Machine-learning estimates, not calculations

ML-predicted HSE06 gives W occupying one Zr site and Si substituting for O side by side in monoclinic ZrO2 [P21/c] (remark: shallow levels aren't counted) a 0/-1 transition level relative to the CBM (downward) of 1.53 eV.